Estimated by a model fitted to DFT

R-3c IrF3(10-14) on Pm-3m KZnF3(110) by ML-r2SCAN+rVV10 -> work of separation 1.8 J/m2
LiH (100)/SiSe2 (110) by ML-r2SCAN+rVV10 -> work of separation 0.23 J/m2
HoRh (110)/Ir3Ge7 (110) by ML-r2SCAN+rVV10 -> work of separation 2.93 J/m2
ZrS2 (0001)/MgI2 (0001) by ML-r2SCAN+rVV10 -> work of separation 0.23 J/m2
Pm-3m ZrRh3(100) on P-3m1 CaMg2Sb2(0001) by ML-r2SCAN+rVV10 (remark: this method failed a lab check: work of separation) -> work of separation 2.53 J/m2
Hf2Ge (112)/LiBr (100) by ML-r2SCAN+rVV10 (remark: this method failed a lab check: work of separation) -> work of separation 0.63 J/m2
Sb2Te (0001)/CrCl3 (0001) by ML-r2SCAN+rVV10 (remark: this method failed a lab check: work of separation) -> work of separation 0.24 J/m2
NbSe3 (10-1)/SrBr2 (110) by ML-r2SCAN+rVV10 (remark: this method failed a lab check: work of separation) -> work of separation 0.25 J/m2
Pd3S (111)/CoGe2 (110) by ML-r2SCAN+rVV10 -> work of separation 3.15 J/m2
Fe (100)/Cu (111) by ML-r2SCAN+rVV10 -> work of separation 3.18 J/m2
AgMg (110)/rutile-type TiO2 (101) by ML-r2SCAN+rVV10 (remark: this method failed a lab check: a work of adhesion's change between two substrates) -> work of separation 1.48 J/m2
Ta2GaC (0001)/Hf2Ge (211) by ML-r2SCAN+rVV10 -> work of separation 4.49 J/m2
Pm-3m Ti3AlC(111) on Pn-3m Cu2O(111) by ML-r2SCAN+rVV10 (remark: this method failed a lab check: work of separation) -> work of separation 4.4 J/m2
MoSi2 (001)/K2MgH4 (001) by ML-r2SCAN+rVV10 (remark: this method failed a lab check: work of separation) -> work of separation 0.63 J/m2
Ca(001) on YB2(10−11) (aluminium diboride structure) by ML-r2SCAN+rVV10 (remark: this method has passed no lab check, and failed one on pairs that react) -> work of separation 1.71 J/m2
Pd (110)/LaRu2 (100) by ML-r2SCAN+rVV10 -> work of separation 4.29 J/m2
P21/m Ir4Si5(001) on Fm-3m Pt(111) by ML-r2SCAN+rVV10 -> work of separation 4.32 J/m2
Mg (0001)/Ta2Si (101) by ML-r2SCAN+rVV10 (remark: this method has passed no lab check, and failed one on pairs that react) -> work of separation 2.22 J/m2
Si (110)/RbNdSe2 (10-14) by ML-r2SCAN+rVV10 -> work of separation 0.72 J/m2
P4/mmm BaNb4O6(100) on P6/mmm MgB2(10-10) by ML-r2SCAN+rVV10 -> work of separation 3.78 J/m2
I-42d CuPN2(100) on P-421m BaTe3(101) by ML-r2SCAN+rVV10 -> work of separation 1.24 J/m2
bcc W (110)/PrScO3 (100) by ML-r2SCAN+rVV10 (remark: this method failed a lab check: work of separation) -> work of separation 2.18 J/m2
P6222 NbSi2(0001) on Fm-3m Co2MnSn(110) by ML-r2SCAN+rVV10 -> work of separation 3.71 J/m2
CuAl2 (101)/Mo5Ge3 (110) by ML-r2SCAN+rVV10 -> work of separation 3.29 J/m2
AlB2 (0001)/Hf2S (0001) by ML-r2SCAN+rVV10 -> work of separation 5.08 J/m2
TaSi2 (10-10)/Sc3InN (100) by ML-r2SCAN+rVV10 -> work of separation 2.86 J/m2
ScRh3 (111)/Sb (0001) by ML-r2SCAN+rVV10 -> work of separation 2.17 J/m2
ScAlN2 (100) [wurtzite (11-20)]/RbErO2 (0001) by ML-r2SCAN+rVV10 -> work of separation 0.44 J/m2
NbRu (101)/WC (10-10) by ML-r2SCAN+rVV10 -> work of separation 5.23 J/m2
Ac (100)/CuGaSe2 (110) by ML-r2SCAN+rVV10 (remark: this method failed a lab check: work of separation) -> work of separation 1.77 J/m2
Ag (110)/ZnGeAs2 (101) by ML-r2SCAN+rVV10 (remark: this method failed a lab check: work of separation) -> work of separation 1.08 J/m2
Ir4Si5 (10-1)/MgI2 (0001) by ML-r2SCAN+rVV10 (remark: this method failed a lab check: work of separation) -> work of separation 0.27 J/m2